{"formula": "a-Si0.72Y0.2Al0.08O1.35N0.34", "xc": "ML-r²SCAN", "remark": "a learned potential made the glass", "E_form [eV/atom]": -2.68}
{"formula": "a-SiO2–Al2O3–TiO2–SrO (83.9 mol% SiO2, 3.6 mol% Al2O3, 8.3 mol% TiO2, 4.1 mol% SrO)", "xc": "ML-r²SCAN", "remark": "a learned potential made the glass", "E_form [eV/atom]": -2.97}
{"formula": "amorphous Y68Si32 oxynitride with 6% N", "xc": "ML-r²SCAN", "remark": "a learned potential made the glass", "E_form [eV/atom]": -3.39}
{"formula": "a-Ge4Sb19Se77 (at.%)", "xc": "ML-r2SCAN+D3", "remark": "a learned potential made the glass", "E_form [eV/atom]": -0.05}